Estimated by a model fitted to DFT

## HfS<sub>3</sub>(001)/AgInSe<sub>2</sub>(110) interface
ML-estimated r²SCAN+rVV10 results
work of separation: 0.2 J/m²

## Nb<sub>2</sub>B<sub>3</sub>(010)/BaMoO<sub>3</sub>(100) interface
ML-estimated r²SCAN+rVV10 results
work of separation: 3.1 J/m²

## Ba(110) on top of TiO<sub>2</sub>(100) (rutile type)
ML-estimated r²SCAN+rVV10 results
remark: this method failed a lab check: a work of adhesion's change between two substrates
work of separation: 1.7 J/m²

## Al<sub>3</sub>Sc(111) on top of CuAl2-structured Mo<sub>2</sub>B(101)
ML-estimated r²SCAN+rVV10 results
remark: this method has passed no lab check, and failed one on pairs that react
work of separation: 3.6 J/m²

## Cu<sub>3</sub>Au(111) on top of δ-MoN-structured MoN(10−11)
ML-estimated r²SCAN+rVV10 results
remark: this method has passed no lab check, and failed one on pairs that react
work of separation: 2.8 J/m²

## Cu(100)/Pt(110) interface
ML-estimated r²SCAN+rVV10 results
work of separation: 3.8 J/m²

## BaI<sub>2</sub>(101)/SrO<sub>2</sub>(001) interface
ML-estimated r²SCAN+rVV10 results
work of separation: 0.3 J/m²

## I4mm Pb2ZrTiO6(110) [perovskite (100)] on Pnma CsPbBr3(010)
ML-estimated r²SCAN+rVV10 results
work of separation: 0.9 J/m²

## V(110) on BaF2(111) (fluorite structure)
ML-estimated r²SCAN+rVV10 results
remark: this method failed a lab check: a work of adhesion's change between two substrates
work of separation: 0.8 J/m²

## TaAs(001)/ScNbO<sub>4</sub>(110) interface
ML-estimated r²SCAN+rVV10 results
remark: this method failed a lab check: work of separation
work of separation: 1.2 J/m²

## ScAl<sub>3</sub>(100)/RbNdSe<sub>2</sub>(10-11) interface
ML-estimated r²SCAN+rVV10 results
remark: this method failed a lab check: work of separation
work of separation: 0.7 J/m²

## SrN<sub>2</sub>O<sub>6</sub>(110)/ScPdSb(110) interface
ML-estimated r²SCAN+rVV10 results
work of separation: 0.9 J/m²

## Rh(111) on TaN-ended TaN(10−11) (tungsten carbide structure)
ML-estimated r²SCAN+rVV10 results
remark: this method has passed no lab check, and failed one on pairs that react
work of separation: 4.1 J/m²

## La(001) on V-ended VB2(0001) (aluminium diboride structure)
ML-estimated r²SCAN+rVV10 results
remark: this method has passed no lab check, and failed one on pairs that react
work of separation: 2.8 J/m²

## Dy(10-11)/CoSi<sub>2</sub>(111) interface
ML-estimated r²SCAN+rVV10 results
work of separation: 3.6 J/m²

## As(0001)/hexagonal GaN(0001)A interface
ML-estimated r²SCAN+rVV10 results
remark: this method failed a lab check: work of separation
work of separation: 1.5 J/m²

## Im-3m Nb(111) on F-43m TiNiSn(110)
ML-estimated r²SCAN+rVV10 results
remark: this method failed a lab check: work of separation
work of separation: 3.6 J/m²

## Cu<sub>3</sub>Ge(100)/CeO<sub>2</sub>(111) interface
ML-estimated r²SCAN+rVV10 results
remark: this method failed a lab check: work of separation
work of separation: 0.9 J/m²

## NdSb(100)/LuRh<sub>2</sub>(100) interface
ML-estimated r²SCAN+rVV10 results
work of separation: 2.3 J/m²

## Pm-3m VTc(100) on Pmmm KAuO2(001)
ML-estimated r²SCAN+rVV10 results
remark: this method failed a lab check: work of separation
work of separation: 0.4 J/m²

## NbAu<sub>2</sub>(10-10)/MgF<sub>2</sub>(101) interface
ML-estimated r²SCAN+rVV10 results
remark: this method failed a lab check: work of separation
work of separation: 1.5 J/m²

## orthorhombic BiVO<sub>4</sub>(010)/YAlO<sub>3</sub>(100) interface
ML-estimated r²SCAN+rVV10 results
work of separation: 1.3 J/m²

## cubic ZnS(110)/LaGaO<sub>3</sub>(100) interface
ML-estimated r²SCAN+rVV10 results
work of separation: 1.4 J/m²

## Hf(0001)/RuAl(111) interface
ML-estimated r²SCAN+rVV10 results
work of separation: 5.6 J/m²